# Neural-network predictions for materials that may not exist

crystal & space group & functional & position of the reflectivity dip [nm] \\
\hline
LaSe$_{3}$Ti & Cmcm, no. 63 & ML-r²SCAN+rVV10 & 608 \\